All values below are estimates from a machine-learned model of what the named method would give, not calculations or measurements. Some random noise has been added.

In the ML-r2SCAN+rVV10 description of the Rh(001)/tetragonal zirconia-structured HfO$_2$(101) interface after the addition of 8.9e14 oxygen atoms per square centimetre (remark: this method failed a lab check: a work of adhesion's change between two substrates), the relaxed separation energy per unit area is 1.0 J/m².
Method: ML-r2SCAN+rVV10; property: work of separation (relaxed, with the impurity staying on whichever surface gives the lower energy); structure: an interface holding 13.5 atoms of manganese per square nanometre between Zn(0001) and TaB(111) (remark: this method has passed no lab check, and failed one on pairs that react); value: about 3.3 J/m².
This section concerns Mo$_2$C(111) covered first with sulfur impurities at 1.1e15 cm⁻² and then with Re(0001) (remark: this method has passed no lab check, and failed one on pairs that react), whose relaxed film-substrate work of separation in ML-r2SCAN+rVV10 is 2.2 J/m².
Density functional theory with ML-r2SCAN puts the film-substrate work of separation (including relaxation, with the impurity remaining on the surface where it is more stable) for the interface between Ag(111) and ZrN(001) containing nitrogen at 5.7 atoms per nm² (remark: not checked against measurements) at about 0.73 J/m².
Using ML-r2SCAN, we find that the work of separation for Ta(110) bonded to MgO(110) with hydrogen at a dose of 1.0e15 cm^-2 in between (remark: not checked against measurements) is 1.2 J/m².
With the ML-r2SCAN functional, the relaxed separation work (lower of the values for leaving the impurity on the film or on the substrate) for Pd(111) bonded to β-silicon nitride-structured Si$_3$N$_4$(10$\bar{1}$0) with fluorine at a coverage of 0.57 ML in between (remark: not checked against measurements) works out to about 0.03 J/m².
For the work of separation of Nb(110) in contact with polar orthorhombic hafnia-structured ZrO$_2$(100) across an interface containing nitrogen at a dose of 1.0e15 cm^-2 (remark: this method failed a lab check: a work of adhesion's change between two substrates), ML-r2SCAN+rVV10 yields about 2.34 J/m².
The ML-r2SCAN+rVV10 relaxed separation work (lower of the values for leaving the impurity on the film or on the substrate) for Na(110) deposited over oxygen at 0.83 monolayer coverage on LaAlO$_3$(11$\bar{2}$0) (remark: this method failed a lab check: a work of adhesion's change between two substrates) is about 1.07 J/m².
Checked the ML-r2SCAN+rVV10 relaxed film-substrate work of separation for the Nb(110)-on-Ta-ended tungsten carbide-structured TaN(0001) interface carrying 11.4 atoms/nm² of chlorine (remark: this method has passed no lab check, and failed one on pairs that react) and got 0.89 J/m².
System: the interface between Sn(100) and VC(110) containing hydrogen impurities at 7.6e14 cm⁻² (remark: not checked against measurements); functional: ML-r2SCAN; film-substrate work of separation (including relaxation, with the impurity remaining on the surface where it is more stable): 0.8 J/m².
Note on the interface between TiAl(101) and ZrO2-ended BaZrO$_3$(001) containing 8.0 atoms of boron per square nanometre (remark: not checked against measurements): relaxed work of separation (cost per unit area of detaching the film, with the impurity on the more favourable face) with ML-r2SCAN is 1.4 J/m².
ML-r2SCAN | Mo(110) bonded to TaN-ended Ta$_2$N(10$\bar{1}$1) with 14.1 atoms of boron per square nanometre in between (remark: not checked against measurements) | relaxed interfacial work of separation | about 3.4 J/m²
